# Values estimated by a neural network for materials that may not exist

ML-r2SCAN+rVV10 with HSE06 band edges predicts that Mg on Al's site in ZnAlSbIr (R3m) (in the growth that favours it most) (remark: further charges may be stable) has a ΔEf(q = 0) with the Fermi energy at the VBM of 0.84 eV.